Machine-learning estimates, not calculations

Ti2O3(01-12) (R-3c) on NiSb(10-10) (P6_3/mmc); ML-estimated r2SCAN+rVV10; work of separation 1.4 J/m²
R-3c LaAlO3(01-12) on Ibam SiS2(010); ML-estimated r2SCAN+rVV10; work of separation 0.3 J/m²
Ir(111) (Fm-3m) on Be(10-11) (P6_3/mmc); ML-estimated r2SCAN+rVV10; work of separation 5.3 J/m²
ThTe(110) (Pm-3m) on PdSb2(100) (Pa-3); ML-estimated r2SCAN+rVV10; work of separation 1.7 J/m²
Ba(110)/B-ended aluminium diboride-structured NbB2(0001) stack; ML-estimated r2SCAN+rVV10 (remark: this method has passed no lab check, and failed one on pairs that react); work of separation 2.8 J/m²
C(0001) (P6_3/mmc) on Ag2F(10-10) (P-3m1); ML-estimated r2SCAN+rVV10; work of separation 0.4 J/m²
Ag(100) (Fm-3m) on Rb2PtS2(011) (Immm); ML-estimated r2SCAN+rVV10 (remark: this method failed a lab check: work of separation); work of separation 0.5 J/m²
ScB12(111) (Fm-3m) on Na2Te(111) (Fm-3m); ML-estimated r2SCAN+rVV10 (remark: this method failed a lab check: work of separation); work of separation 0.6 J/m²
Zr3AlN(021) (Cmcm) on CsO(011) (Immm); ML-estimated r2SCAN+rVV10 (remark: this method failed a lab check: work of separation); work of separation 0.5 J/m²
CaAg(111) (Cmcm) on Sr2ZnN2(001) (I4/mmm); ML-estimated r2SCAN+rVV10 (remark: this method failed a lab check: work of separation); work of separation 1.1 J/m²
Pb(111) (Fm-3m) on Mg(0001) (P6_3/mmc); ML-estimated r2SCAN+rVV10; work of separation 1.2 J/m²
RbTbSe2(11-20) (R-3m) on LaOF(001) (P4/nmm); ML-estimated r2SCAN+rVV10; work of separation 1 J/m²
Fe3Si(110) (Fm-3m) on Rh(110) (Fm-3m); ML-estimated r2SCAN+rVV10; work of separation 5 J/m²
Ta(110) (Im-3m) on YNbO4(010) (C2/c); ML-estimated r2SCAN+rVV10 (remark: this method failed a lab check: work of separation); work of separation 1.8 J/m²
DyH2(111) (Fm-3m) on Ti2N(110) (P4_2/mnm); ML-estimated r2SCAN+rVV10; work of separation 2.4 J/m²
Ba2In2O5(100) (Ima2) on Li3TaO4(001) (C2/c); ML-estimated r2SCAN+rVV10; work of separation 1.8 J/m²